Surrogate-model predictions for possibly hypothetical materials (not calculations).

Al1 Fe2 Ta1 in P4/mmm was studied in ML-r²SCAN, where its absorption of a small sphere in water (400 to 700 nm) equals 8.5 μm²/μm³.

Within ML-r²SCAN, Cu12 Ga1 Mg2 Pd14 Rh7 in Immm is found to have an absorption of a small sphere in water (400 to 700 nm) of 16 μm²/μm³.

Within ML-r²SCAN, Cd5 P7 Pd9 in P-6 is found to have an absorption of a small sphere in water (400 to 700 nm) of 18 μm²/μm³.

Al1 Ca1 Li4 Mg2 in R-3m was studied in ML-r²SCAN, where its absorption of a small sphere in water (400 to 700 nm) equals 24 μm²/μm³.

Within ML-r²SCAN, Cu1 Sc5 Zr4 in P4/mmm is found to have an absorption of a small sphere in water (400 to 700 nm) of 18 μm²/μm³.

Ag11 Be1 Mg4 in Cmcm was studied in ML-r²SCAN, where its absorption of a small sphere in water (400 to 700 nm) equals 26 μm²/μm³.

Au1 Rh2 Se4 in Fd-3m was studied in ML-r²SCAN, where its absorption of a small sphere in water (400 to 700 nm) equals 13 μm²/μm³.

Ge1 P1 Pd1 in P2_1/c was studied in ML-r²SCAN, where its absorption of a small sphere in water (400 to 700 nm) equals 8.8 μm²/μm³.

Ag2 Au2 Ni1 in Cmc2_1 was studied in ML-r²SCAN, where its absorption of a small sphere in water (400 to 700 nm) equals 21 μm²/μm³.

Within ML-r²SCAN, YNi4Cu6 in I-42m is found to have an absorption of a small sphere in water (400 to 700 nm) of 17 μm²/μm³.

Bi3Au7Al4 in C2/m was studied in ML-r²SCAN, where its absorption of a small sphere in water (400 to 700 nm) equals 13 μm²/μm³.

Al1 Mg2 Rh2 in P4/mbm was studied in ML-r²SCAN, where its absorption of a small sphere in water (400 to 700 nm) equals 17 μm²/μm³.

Ge1 Ni5 Sb3 in P6_3/mcm was studied in ML-r²SCAN, where its absorption of a small sphere in water (400 to 700 nm) equals 17 μm²/μm³.

Within ML-r²SCAN, Co2 In12 La6 Pd3 V1 in I4mm is found to have an absorption of a small sphere in water (400 to 700 nm) of 16 μm²/μm³.

Eu4 Rh7 Te6 in Im-3m was studied in ML-r²SCAN, where its absorption of a small sphere in water (400 to 700 nm) equals 18 μm²/μm³.

Within ML-r²SCAN, C1 Hf2 Mn2 Si2 in C2/m is found to have an absorption of a small sphere in water (400 to 700 nm) of 13 μm²/μm³.

Within ML-r²SCAN, Ag7 Au1 Yb1 in R-3m is found to have an absorption of a small sphere in water (400 to 700 nm) of 34 μm²/μm³.

Mn4 Zn4 Zr3 in Immm was studied in ML-r²SCAN, where its absorption of a small sphere in water (400 to 700 nm) equals 16 μm²/μm³.

Within ML-r²SCAN, Sc10In6AsS6 in P21/c is found to have an absorption of a small sphere in water (400 to 700 nm) of 20 μm²/μm³.

Nb6 Ta5 Zn1 in Immm was studied in ML-r²SCAN, where its absorption of a small sphere in water (400 to 700 nm) equals 15 μm²/μm³.

Within ML-r²SCAN, Ge8 Ni1 Sc4 in Pmm2 is found to have an absorption of a small sphere in water (400 to 700 nm) of 13 μm²/μm³.

Cu2 Ge6 Sr1 in P4/mmm was studied in ML-r²SCAN, where its absorption of a small sphere in water (400 to 700 nm) equals 11 μm²/μm³.

Sb1 Sc1 Y1 in Pnma was studied in ML-r²SCAN, where its absorption of a small sphere in water (400 to 700 nm) equals 15 μm²/μm³.

Within ML-r²SCAN, Mo1 Nb2 Zr1 in Immm is found to have an absorption of a small sphere in water (400 to 700 nm) of 12 μm²/μm³.

ScZrIn4Al2 in P4/mmm was studied in ML-r²SCAN, where its absorption of a small sphere in water (400 to 700 nm) equals 12 μm²/μm³.

Within ML-r²SCAN, MgRh2Sb in I4/mmm is found to have an absorption of a small sphere in water (400 to 700 nm) of 17 μm²/μm³.

Within ML-r²SCAN, Bi4 Cs3 Ga4 Ni4 in P2_12_12_1 is found to have an absorption of a small sphere in water (400 to 700 nm) of 15 μm²/μm³.

Br10 Cu1 Ir3 La9 P1 in Amm2 was studied in ML-r2SCAN+rVV10, where its absorption of a small sphere in water (400 to 700 nm) equals 11 μm²/μm³.

Within ML-r2SCAN+rVV10, O3 Sb4 Sr10 in I4/mmm is found to have an absorption of a small sphere in water (400 to 700 nm) of 4.4 μm²/μm³.

Within ML-r²SCAN, Al1 Cu1 Rh1 Se4 in Imma is found to have an absorption of a small sphere in water (400 to 700 nm) of 10 μm²/μm³.

Within ML-r²SCAN, Sr2Ca6ZnB in R-3m is found to have an absorption of a small sphere in water (400 to 700 nm) of 56 μm²/μm³.

Ag1 Al1 Sr6 in I4/mmm was studied in ML-r²SCAN, where its absorption of a small sphere in water (400 to 700 nm) equals 55 μm²/μm³.